* cubic Hf3MnBa4O12 (Im-3m, No. 229), (211) surface plane, from the bulk band edges: ML-r2SCAN+U electron affinity (EA) 3.42 eV
* trigonal ordered Ba0.5Sr0.5LiP (P-3m1, No. 164), (10-12) surface plane, from the bulk band edges: ML-r2SCAN+rVV10 electron affinity (EA) 1.99 eV
* CuZn2InSe4 (I-42m), (110) surface, from the bulk band edges: ML-r²SCAN electron affinity (EA) 4.59 eV
* double perovskite CaBa2TeO6, (210) surface plane, from the bulk band edges: ML-r²SCAN electron affinity (EA) 0.16 eV
* trigonal Ac2TeS2 (P-3m1, No. 164), (10-10) surface plane, from the bulk band edges: ML-HSE06 electron affinity (EA) 2.73 eV
* monoclinic Mg2SrO3 (C2/m, No. 12), (201) surface plane, from the bulk band edges: ML-r²SCAN electron affinity (EA) 0.17 eV
* rhombohedral FeCSeO3F3 (R-3, No. 148), (11-20) surface plane, from the bulk band edges: ML-r2SCAN+rVV10 electron affinity (EA) 5.60 eV
* K2MoO3S (C2/m), (001) surface, from the bulk band edges: ML-HSE06 electron affinity (EA) 2.34 eV
* tetragonal AlZn2AgSe4 (I-42m, No. 121), (101) surface plane, from the bulk band edges: ML-r2SCAN+rVV10 electron affinity (EA) 4.22 eV
* NiGa2F6 (C2/c), (110) surface, from the bulk band edges: ML-HSE06 electron affinity (EA) 3.20 eV
* orthorhombic InNaK2P2 (Ibam, No. 72), (110) surface plane, from the bulk band edges: ML-r²SCAN electron affinity (EA) 1.49 eV
* Ca2SiP2 (P21/c), (011) surface, from the bulk band edges: ML-r2SCAN+rVV10 electron affinity (EA) 2.73 eV
* tetragonal CdCu2GeSe4 (I-42m, No. 121), (101) surface plane, from the bulk band edges: ML-HSE06 electron affinity (EA) 4.69 eV
* orthorhombic VKS3 (Cmc21, No. 36), (010) surface plane, from the bulk band edges: ML-r²SCAN electron affinity (EA) 4.31 eV
* LiCrSi2O6 (C2/c), (201) surface, from the bulk band edges: ML-r2SCAN+U electron affinity (EA) 3.78 eV
* Li3NbS4 (I-42m), (001) surface, from the bulk band edges: ML-HSE06 electron affinity (EA) 3.42 eV
* PtIn2GeS5 (P-1), (010) surface, from the bulk band edges: ML-r2SCAN+rVV10 electron affinity (EA) 4.76 eV
* monoclinic SrAgSCl (P2, No. 3), (10-1) surface plane, from the bulk band edges: ML-HSE06 electron affinity (EA) 2.59 eV
* CuCdF4 (C2/c), (101) surface, from the bulk band edges: ML-HSE06 electron affinity (EA) 4.50 eV
* monoclinic Nb2Rh4O11 (P21/c, No. 14), (21-1) surface plane, from the bulk band edges: ML-HSE06 electron affinity (EA) 4.43 eV
* rhombohedral HfSe2 (R3m, No. 160), (0001) surface plane, from the bulk band edges: ML-HSE06 electron affinity (EA) 4.90 eV
* tetragonal LaRbTe4 (P4/nbm, No. 125), (100) surface plane, from the bulk band edges: ML-r2SCAN+rVV10 electron affinity (EA) 3.59 eV
* LaSeF (P4/nmm), (111) surface, from the bulk band edges: ML-HSE06 electron affinity (EA) 3.51 eV
* PrMoO4Br (P-1), (1-10) surface, from the bulk band edges: ML-r²SCAN (remark: 4f levels left out) electron affinity (EA) 4.80 eV
* rhombohedral GaF3, (01-15) surface plane, from the bulk band edges: ML-r²SCAN electron affinity (EA) 6.03 eV
* monoclinic Tl4Y2Sr6O15 (C2, No. 5), (100) surface plane, from the bulk band edges: ML-r²SCAN electron affinity (EA) 3.50 eV
* CaP4 (P21/c), (001) surface, from the bulk band edges: ML-r²SCAN electron affinity (EA) 3.30 eV
* LiLaO3 (P21/c), (001) surface, from the bulk band edges: ML-HSE06 electron affinity (EA) 0.76 eV
* LiInSi (P63mc), (21-30) surface, from the bulk band edges: ML-r²SCAN electron affinity (EA) 3.39 eV
* rhombohedral NdSb5O12 (R-3m, No. 166), (10-14) surface plane, from the bulk band edges: ML-HSE06 (remark: 4f levels left out) electron affinity (EA) 2.77 eV
* tetragonal Fe2MgBa2O6 (I4/mmm, No. 139), (102) surface plane, from the bulk band edges: ML-HSE06 electron affinity (EA) 1.92 eV
* orthorhombic Sc2Ba2Te5 (Immm, No. 71), (011) surface plane, from the bulk band edges: ML-r2SCAN+rVV10 electron affinity (EA) 3.88 eV